## CdCaY2S4 (P2/m)
ML-r2SCAN meta-GGA results
C44: 47.5 GPa

## CaZnSn2P4 (I-42m)
ML-r2SCAN shifted to the HSE06 gap results
estimated absorption onset relative to the band gap: 0.157 eV

## amorphous Fe78Ba22 oxynitride with 20% N
ML-r2SCAN+rVV10 results
remark: a learned potential made the glass
mean cationic coordination number ⟨CN⟩: 5.17

## Fm-3m ZrB12(110) on F-43m CdSe(110)
ML-r2SCAN+rVV10 with HSE06 band edges results
remark: this method failed a lab check
Schottky barrier height for holes: 1.67 eV

## Ga4Rh4Sr3 (#217)
ML-r2SCAN meta-GGA results
volume: 21.2 Å³ per atom

## La3Y3Te8Ir14 (#12)
ML-r2SCAN meta-GGA results
C13: 95 GPa

## V2ZrSrO8 (#119)
ML-r2SCAN meta-GGA results
vibrational Helmholtz energy A_vib at 100 K: 70.2 meV/atom

## Sn7Pd9Hf8 (#216)
ML-r2SCAN meta-GGA results
D(EF): 0.313 per eV per atom

## In2Y5O2 (#74), neutral O monovacancy (VO)
ML-r2SCAN+rVV10 results
change in total supercell magnetisation on introducing a vacancy: 0.007 Bohr magnetons

## beryllium carbonate (#160), neutral O monovacancy (VO)
ML-r2SCAN meta-GGA results
change in total supercell magnetisation on introducing a vacancy: -0.002 Bohr magnetons

## Co3GaLi4O8 (#10)
ML-r2SCAN+U shifted to the HSE06 gap results
RI at 589 nm: 2.19

## Sc3Bi6Br2O12F (R3c)
ML-r2SCAN shifted to the HSE06 gap results
n(E ⊥ c) at 589 nm: 2.41